Properties predicted by machine learning (not simulated directly).

[ML-r²SCAN] NbGaSrO5 (C2/c): static dielectric constant = 33.5
[ML-r²SCANh] GaInO3 (P6_3/mmc): static dielectric constant = 11.5